ML-DFT-r2SCAN gives Sr$_2$Li$_2$YBiSe$_6$ (P3, trigonal) (remark: without LO-TO splitting) a highest-frequency Γ mode without LO–TO splitting of 323 1/cm. ML-DFT-r2SCAN gives BeB$_2$C$_2$ (I-42d, tetragonal) (remark: without LO-TO splitting) a highest-frequency Γ mode without LO–TO splitting of 1220 1/cm.